Estimated by a model fitted to DFT

surrogate HSE06 predicts that the Nb_Hf substitutional defect in the first coordination shell of interstitial C in baddeleyite-type HfO2 (remark: shallow levels aren't counted) has a ε(-2/-3) above the valence band maximum of 5.04 eV.